# Approximate values from a learned model

formula & space group & method & F$_{vib}$(1000 K) [meV/atom] \\
\hline
NaGa$_{2}$SnBiO$_{7}$ & Pnma, #62 & ML-DFT (r2SCAN) & -238 \\
Zn$_{2}$CoCu$_{3}$O$_{8}$ & C2, #5 & ML-r2SCAN+U & -191 \\
CaZnSb & P63mc & ML-DFT (r2SCAN) & -454 \\
Lu$_{2}$Nd$_{2}$Al$_{2}$O$_{9}$ & Pbam, #55 & ML-DFT (r2SCAN) & -212 \\
HoPO$_{4}$ & I4$_{1}$/amd, #141 & ML-DFT (r2SCAN) & -157 \\
Zr$_{6}$Re$_{2}$N$_{5}$ & I4$_{1}$/amd, #141 & ML-DFT (r2SCAN) & -253 \\
Rb$_{4}$CdCl$_{6}$ & R-3c, #167 & ML-r2SCAN+rVV10 & -501 \\
Li$_{2}$GeSe$_{3}$ & Cmc2$_{1}$, #36 & ML-DFT (r2SCAN) & -384 \\
ThAl$_{2}$Ga$_{3}$Sb$_{3}$Pt$_{3}$ & F-43m, #216 & ML-DFT (r2SCAN) & -440 \\
CoGeTe3 & R-3 & ML-r2SCAN+rVV10 & -437 \\
NaSb$_{5}$O$_{8}$ & P-1, #2 & ML-DFT (r2SCAN) & -295 \\
SrRuSn & P-62m, #189 & ML-DFT (r2SCAN) & -476 \\
La2TiNbO6 & P21/c & ML-r2SCAN+U & -255 \\
La$_{2}$ZnO$_{4}$ & Pnma, #62 & ML-DFT (r2SCAN) & -296 \\
TeMo$_{2}$W$_{2}$OF$_{16}$ & P1, #1 & ML-r2SCAN+U & -288 \\
ZrAs$_{2}$ & C2/m, #12 & ML-DFT (r2SCAN) & -380 \\